HfNbGe4Pt14 [Cmmm] by ML-r2SCAN → Re(ε) at 633 nm 9.9